Surrogate-model predictions for materials that may not exist:

Q: What does ML-r2SCAN give for ReAl₃ [Pm3̄m, cubic]?
A: The characteristic Debye temperature Θ is 433 K.

Q: What does ML-r2SCAN give for the (311) surface of La₂ZnO₄ [C2/m, monoclinic]?
A: The scalar surface stress ½ Tr f (positive if tensile) is 0.48 N/m.

Task: estimate the ML-r²SCAN with HSE06 band edges result for Zr on Mo's site in ZrMo2Se8 [P213] (in the growth that favours it most) (remark: further charges may be stable).
Answer: energy of formation for net charge -1 with the electron chemical potential at the VBM 2.32 eV

Task: estimate the ML-r²SCAN+rVV10 result for YInMo3O8 [R-3m].
Answer: net spin moment 0.000 μB per atom